Read every value below as a machine-learned estimate of what the stated method would give, not as a calculation or measurement. Some random noise has been added.

Result for the Ni(111)/tetragonal zirconia-type ZrO2(001) boundary decorated with 3.9 atoms/nm² of aluminum (remark: this method failed a lab check: a work of adhesion's change between two substrates), estimated r2SCAN+rVV10 level, film-substrate work of separation (including relaxation, with the impurity remaining on the surface where it is more stable): 1.44 J m-2.
The table lists the estimated r²SCAN work of adhesion (energy per area to part the interface into relaxed surfaces, leaving the impurity where the energy is lower) for the Pd(111)/ZnO(10-10) interface after the addition of sulfur at an areal density of 3.0 nm^-2 (remark: not checked against measurements) as about 0.4 J m-2.
Estimated r²SCAN predicts the relaxed work of separation (impurity left on the energetically preferred surface) for Cu(111) on WO3(010) with oxygen at a coverage of 1/2 ML between them (remark: not checked against measurements) to be 0.0 J m-2.
For reference, the estimated r²SCAN relaxed adhesion energy (work per area to split the interface, minimized over which surface keeps the impurity) for B-terminated NbB2(0001) coated with Rh(001), with a sheet density of 5.2e14 chlorine atoms per cm² at the boundary (remark: not checked against measurements) is 1.3 J m-2.
Density functional theory with estimated r2SCAN+rVV10 puts the relaxed film-substrate work of separation for the Mg(0001)/TiB(101) boundary decorated with 2.6e14 sulfur atoms per square centimetre (remark: this method has passed no lab check, and failed one on pairs that react) at 1.8 J m-2.
With exchange and correlation described by estimated r2SCAN+rVV10, the separation energy per unit area (after relaxation, impurity kept on the side that minimizes the energy) for an interface holding carbon impurities at 1.2e15 cm⁻² between Sn(100) and B-terminated ZrB2(0001) (remark: this method has passed no lab check, and failed one on pairs that react) is 1.2 J m-2.
Checked the estimated r2SCAN+rVV10 impurity-modified work of separation for Sb(0001)/TaSi2(10-11) with 1.0e15 atoms/cm² of aluminum between film and substrate (remark: this method has passed no lab check, and failed one on pairs that react) and got 0.89 J m-2.
The entry for the Nb(110)/Nb2O5(111) interface after the addition of 0.54 ML of nitrogen (remark: this method failed a lab check: a work of adhesion's change between two substrates) records the estimated r2SCAN+rVV10 film-substrate work of separation (including relaxation, with the impurity remaining on the surface where it is more stable) as 1.30 J m-2.
